1. amorphous Ta66B34 oxide: ML-r²SCAN+rVV10 (remark: a learned potential made the glass) modulus of elasticity 77 GPa
2. amorphous Al17Si83 (at.%, 2.413 g/cc): ML-r²SCAN+rVV10 (remark: a learned potential made the glass) modulus of elasticity 119 GPa
3. amorphous Ge3Si13Te53S31 (at.%): ML-r²SCAN+rVV10 (remark: a learned potential made the glass) modulus of elasticity 16.7 GPa
4. amorphous Fe47W42Zr11 oxynitride with 48% N: ML-r²SCAN+rVV10 (remark: a learned potential made the glass) modulus of elasticity 103 GPa
5. amorphous Fe75P14Zr6Co5: ML-r2SCAN meta-GGA (remark: a learned potential made the glass; the modulus is about 15% above a fully relaxed glass's) modulus of elasticity 142 GPa
6. amorphous SiO2–BaO–TiO2 (69 mol% SiO2, 26 mol% BaO, 5 mol% TiO2): ML-r²SCAN+rVV10 (remark: a learned potential made the glass) modulus of elasticity 55 GPa
7. amorphous Ge15Si11P3Se71 (at.%): ML-r²SCAN+rVV10 (remark: a learned potential made the glass) modulus of elasticity 12.7 GPa
8. amorphous Al80Ti11Ta9 oxide: ML-r²SCAN+rVV10 (remark: a learned potential made the glass) modulus of elasticity 153 GPa
9. amorphous Fe76B17P7 (at.%): ML-r2SCAN meta-GGA (remark: a learned potential made the glass; the modulus is about 15% above a fully relaxed glass's) modulus of elasticity 168 GPa
10. amorphous HfO2–Al2O3–Nb2O5–MgO (53.1 mol% HfO2, 19.7 mol% Al2O3, 16.3 mol% Nb2O5, 10.9 mol% MgO): ML-r²SCAN+rVV10 (remark: a learned potential made the glass) modulus of elasticity 130 GPa
11. amorphous ZrO2–Nb2O5–TeO2 (67.9 mol% ZrO2, 23.5 mol% Nb2O5, 8.6 mol% TeO2): ML-r²SCAN+rVV10 (remark: a learned potential made the glass) modulus of elasticity 103 GPa
12. amorphous Ni56W38Hf6: ML-r2SCAN meta-GGA (remark: a learned potential made the glass; the modulus is about 15% above a fully relaxed glass's) modulus of elasticity 170 GPa
13. amorphous Y2O3–TiO2 (83.5 mol% Y2O3, 16.5 mol% TiO2): ML-r²SCAN+rVV10 (remark: a learned potential made the glass) modulus of elasticity 114 GPa
14. amorphous Ge0.53Ca0.47O0.86N0.44: ML-r²SCAN+rVV10 (remark: a learned potential made the glass) modulus of elasticity 84 GPa
15. amorphous Si66H21N13 at 2.310 g/cm³: ML-r²SCAN+rVV10 (remark: a learned potential made the glass) modulus of elasticity 105 GPa
16. amorphous Ge21Si12Te54Se13 (at.%): ML-r²SCAN+rVV10 (remark: a learned potential made the glass) modulus of elasticity 18.9 GPa